Machine-learning estimates for materials that may not exist

We ran ML-PBEsol on orthorhombic VBi₇Cl₂ (Cmmm) and found that its DOS at the Fermi level is 0.30 per eV per atom.